Task: estimate the ML-r2SCAN+rVV10 with HSE06 band edges result for a Ge-site vacancy (V_Ge) in Ba3Ge2As4 in C2/c (defect formation energy minimized over growth conditions) (remark: further charges may be stable).
Answer: formation energy with Fermi level in mid gap 1.4 eV

Task: estimate the ML-HSE result for Ag2HfTe3 in P21/m.
Answer: estimated band gap 0.7 eV

Q: What does ML-r²SCAN give for intermetallic La12Zn5In in Immm?
A: The estimated band gap is 0.0 eV.

Q: What does ML-r2SCAN+rVV10 give for CaAg2SnS4 (calcium silver tin sulfide) in I222?
A: The bulk modulus is 42 GPa.

Q: What does ML-r2SCAN+rVV10 with HSE06 band edges give for Rh(100)/1L-InSe (remark: this method failed a lab check)?
A: The electron barrier is 0.7 eV.

Task: estimate the ML-RPBE result for the (111) surface plane of intermetallic MnRh3 in Pm-3m.
Answer: adsorption energy of O by RPBE 0.2 eV

Task: estimate the ML-r2SCAN+rVV10 result for a-Si–B–Hf–W–O (27.4 at.% Si, 3 at.% B, 1.7 at.% Hf, 1.3 at.% W and 66.6 at.% O) (remark: a learned potential made the glass).
Answer: Young's modulus 60 GPa

Q: What does ML-r2SCAN with HSE06's shift give for amorphous Si75Zr15B10 oxynitride with 20% N (remark: a learned potential made the glass; this method failed a lab check)?
A: The estimated Tauc gap is 4.6 eV.

Task: estimate the ML-r2SCAN+U result for Mg9MnO10 (magnesium manganese oxide) in Cmmm.
Answer: estimated band gap 3.4 eV

Q: What does ML-r2SCAN+rVV10 with HSE06 band edges give for P63/mmc Ti3Al(10-10) on C2/c LiTa3O8(010) (remark: this method failed a lab check)?
A: The electron barrier is 0.4 eV.

Task: estimate the ML-r2SCAN+rVV10 result for GaSi9P5 in C2/c (remark: without LO-TO splitting).
Answer: highest zone-center phonon frequency 526 cm-1

Task: estimate the ML-r²SCAN result for intermetallic Y3PtW2 in P4/mmm.
Answer: shear modulus 42 GPa